# Learned estimates of DFT results for real and hypothetical materials

| compound | theory | remark | work of separation [J/m²] |
|---|---|---|---|
| InP(100) [F-43m]/YPO4(100) [I4_1/amd] interface, lattice match 3 | ML-r²SCAN+rVV10 | this method failed a lab check | 0.6 |
| SrZrO3(010) [Pnma]/LaAlO3(100) [Pm-3m] interface | ML-r²SCAN+rVV10 | this method failed a lab check | 3.3 |
| MoO2(101) [P4_2/mnm]/MnTe(10-12) [P6_3/mmc] interface | ML-r²SCAN+rVV10 | this method failed a lab check | 1.0 |
| C2/m CuAl(001) on P4/nmm InBi(001) | ML-r²SCAN+rVV10 | this method failed a lab check | 1.2 |
| BaMoO3(111) [Pm-3m]/MgBr2(0001) [P-3m1] interface | ML-r²SCAN+rVV10 | this method failed a lab check | 0.4 |
| TlI(010) [Cmcm]/InVO4(112) [Cmcm] interface | ML-r²SCAN+rVV10 | this method failed a lab check | 0.5 |
| Fm-3m YN(100) on Fd-3m Si(111) | ML-r²SCAN+rVV10 | this method failed a lab check | 1.8 |
| P42/n Nb3Si(110) on P-3m1 Er2O2Se(0001) | ML-r²SCAN+rVV10 | this method failed a lab check | 1.9 |